Properties predicted by machine learning

With ML-DFT-HSE06, we obtain for Bi2CrO6 in Pn-3 a predicted Eg of 1.97 eV.
With ML-DFT-HSE06, we obtain for Na2RaPt2O6 in C2/m a predicted Eg of 3.28 eV.
With ML-DD-RSH-CAM with spin-orbit coupling, we obtain for TaKS4 in P3_1 a predicted Eg of 2.69 eV.
Calculations on NpLiRbTe3 in Cmcm with ML-DFT-HSE06 yield a predicted Eg of 1.38 eV.